Predictions of a model fitted to DFT for known or invented materials (not simulated directly)

formula; symmetry; system; method; remark; result
Ba2YPO6; C2/m; -; ML-r²SCAN; -; clamped-ion dielectric permittivity ε(∞) 3.84
Ba2Sr5; C2/c; (100) surface; ML-r²SCAN; -; surface energy σ 0.34 J m-2
Mg3ZnSi3As6S; R3; -; ML-r²SCANh; without LO-TO splitting; highest phonon wavenumber at q = 0 (without LO–TO splitting) 421 cm^-1
MnRh3Sb4; P6_3/mmc; -; ML-r²SCAN; -; enthalpy of formation -0.43 eV/atom
Ba2MoF8; C2/m; -; ML-r²SCAN+U; -; K_0 48.1 GPa
InAs0.375P0.625/Al0.4375Ga0.5625Sb on GaSb(001); -; -; ML-HSE06 + spin-orbit coupling; this method failed a lab check; hole barrier from InAs0.375P0.625 into Al0.4375Ga0.5625Sb -0.54 eV
CsGaCrF6; Imma; -; ML-r²SCAN+U+rVV10; -; estimated E_g 1.43 eV
PbZnO2; Pnma; neutral O vacancy, oxygen chemical potential at its upper limit; ML-r²SCAN; -; defect formation enthalpy ΔH_f 3.72 eV
BaRa3Ti8Se5S15; Cm; -; ML-HSE; -; estimated E_g 1.03 eV
Zr2PTe2; R-3m; -; ML-r²SCAN; -; estimated E_g 0.00 eV
ordered CTe0.75Se0.25; P-43m; migration of the C vacancy, ion charge: 2, path: the easiest; ML-HSE06 on a learned potential's paths; -; migration barrier 1.48 eV
Ca; Fm-3m; dilute Si solute; ML-r²SCAN; -; enthalpy of dissolution of the solute from its elemental form -0.52 eV
Bi2CuIrO6; P-1; -; ML-r²SCAN+U; -; enthalpy of formation -1.08 eV/atom
ScCuSi2; P4/nmm; -; ML-r²SCAN; -; rigidity modulus 69 GPa
Zr6FeAl2 on CdS(10-10); -; -; ML-r²SCAN; -; interface energy -0.98 J m-2
amorphous Si13Ge19Sb10Te21S37; -; -; ML-r²SCAN+D3; a learned potential made the glass; formation energy E_f -0.25 eV/atom
Fm-3m Cu(110) on P21/m Bi2In4S9(001); -; -; ML-r²SCAN+rVV10 with HSE06 band edges; this method failed a lab check; Schottky barrier height for electrons 0.49 eV
La4BiNTe; Pmn2_1; -; ML-r²SCAN+rVV10; -; K_0 59 GPa
Gd6O7Te2; P-3m1; (01-16) surface plane; ML-r²SCAN; -; IP 3.83 eV
Ra3ThS7; I41md; -; ML-HSE; -; estimated E_g 2.60 eV
Li2Ge2O5; Pbcn; (0 0 1) surface plane; ML-r²SCAN; -; IP 6.79 eV
MnAuMg4; P2/m; -; ML-GGA-PBEsol; -; K_0 63 GPa
In0.0625Al0.5625Ga0.375As/Al0.125Ga0.875As0.625P0.375 heterojunction on a (001) GaAs substrate; -; -; ML-HSE06 + spin-orbit coupling; this method failed a lab check; hole barrier from In0.0625Al0.5625Ga0.375As into Al0.125Ga0.875As0.625P0.375 -0.11 eV
CoSiTe4; P-3m1; -; ML-r²SCAN+rVV10; -; rigidity modulus 17.9 GPa